Machine-learning estimates, not calculations

We ran ML-predicted r²SCAN+rVV10 on Rh₂P(111) on cubic C(111) (remark: this method failed a lab check: work of separation) and found that its interfacial work of separation is 3.94 J m⁻².